Estimates, from a fitted model

# ML-estimated melting point [K]; ML-estimated bulk modulus [GPa]; ML-estimated volume per atom [Å³ per atom]
Sn₂SbS₂Br₃ | 645, 21, 29.1
nickel antimonide (NiSb₃) | 947, 90, 23.1
Ti3P | 1982, 140, 15.32
Co-Sn-Pt compound CoSnPt₂ | 1460, 200, 15.14
CdSm₂S₂.₈Te₁.₂ | 1616, 58, 28.1
Y-Pb compound YPb₄ | 931, 50, 28.7
magnesium silicide (MgSi) | 1164, 61, 19.13
Ge₇Ni₃ | 958, 120, 15.20
KB₃P₂Se₁₀ | 768, 18, 24.7
Tb-Sn-Ru compound Tb₂₆Sn₉Ru₈ | 1470, 69, 25.6
Rb-Tm-Al-Ru compound RbTm₂₆Al₉Ru₈ | 1339, 75, 23.7
monoclinic PrBO₃ [P2₁/m] | 1825, 120, 12.28
IRh | 1077, 48, 23.9
Cd6As2PtCl8 | 857, 33, 25.3
gallium silver sulfide (GaAgS) | 1000, 59, 19.81
AsOCl3 [Pna21] | 289, 9, 24.7